Calculated results with some random noise added

## wurtzite AlN, nearest-neighbour configuration of substitutional B on the Al site and S substituting for N
approximate HSE06 results
pair binding energy at total charge -1: 1.8 eV

## polar orthorhombic HfO2, Y on Hf's site next to a vacancy of O
approximate HSE06 results
binding energy when E_F lies at mid-gap: 0.52 eV

## wurtzite GaN in P63mc, S_N substitutional defect paired with C occupying one N site at nearest-neighbour distance
approximate HSE06 results
charge-conserving binding energy for C_N(0) + S_N(+1) → C_N–S_N(+1): 0.4 eV

## θ-Al2O3, Hf occupying one Al site directly beside a vacant O site
approximate HSE06 results
binding energy of the 0 complex: 1.04 eV

## silicon, C_Si substitution paired with a nickel atom at an interstitial site
approximate HSE06 results
neutral-state association energy: 0.8 eV